LaSbTe$_{3}$ in P2$_{1}$/m, monoclinic by ML-r²SCAN+rVV10 shifted to the HSE06 gap → birefringence at 589 nm 0.8
Fe7Ni2Pd20Se3 in P4/mmm by ML-r2SCAN meta-GGA → longitudinal sound speed 4.5 km/s